ML estimates for possibly hypothetical materials (not first-principles results).

Task: estimate the ML-HSE06 result for Rb2MnTeO6 [P-3m1, trigonal].
Answer: predicted band gap 4.14 eV

Task: estimate the ML-r2SCAN+U and HSE06 result for Ba8MgMn3O12 [Pm, monoclinic].
Answer: static dielectric constant 19.4

Q: What does ML-r2SCAN+rVV10 give for melt-quenched amorphous Al0.74B0.12P0.08Si0.06Ox (remark: a learned potential made the glass)?
A: The formation energy is -3.04 eV/atom.

Q: What does ML-r²SCAN give for the (1 1 0) surface of V2Cu [I4/mmm, tetragonal]?
A: The work function is 4.62 eV.

Q: What does ML-r2SCAN+rVV10 give for Zr10H12V6O [C2/c, monoclinic]?
A: The formation energy is -0.55 eV per atom.

Q: What does ML-r2SCAN with HSE06 band edges give for a native sulfur interstitial (S_i) in NaCuZrS3 [Cmcm, orthorhombic] (at the chemical potential limit most favorable to the defect) (remark: further charges may be stable)?
A: The formation energy with Fermi level in mid gap is 1.63 eV.

Q: What does ML-r²SCAN give for amorphous Bi58Al22Cu15Ca5 oxide (remark: a learned potential made the glass)?
A: The static dielectric constant is 19.8.

Task: estimate the ML-r2SCAN+rVV10 result for the Al3Sc(111)–fluorite-type PbF2(111) interface (remark: this method failed a lab check).
Answer: work of separation 0.90 J/m²

Q: What does ML-r2SCAN+rVV10 with HSE06 band edges give for antisite sodium on the rubidium sublattice (NaRb) in RbNa5As2 [Immm, orthorhombic] (remark: further charges may be stable)?
A: The transition level above valence band (+1/0) is 0.12 eV.

Task: estimate the ML-r2SCAN+rVV10 result for SrBi5 [Cmmm].
Answer: predicted band gap 0.00 eV

Q: What does ML-r²SCAN give for the (0 0 1) surface of ScAsO3 [Pnma, orthorhombic]?
A: The ionization potential is 5.91 eV.

Task: estimate the ML-r²SCAN result for the (1 0 7) surface of Cr2C3N6 [I4/mmm, tetragonal].
Answer: work function 4.97 eV